rhombohedral BaSnF6(11-20) on monoclinic XeF4(10-2) was studied in ML-r²SCAN+rVV10 with HSE06 band edges, where its valence band lineup (BaSnF6 measured from XeF4) equals -1.1 eV.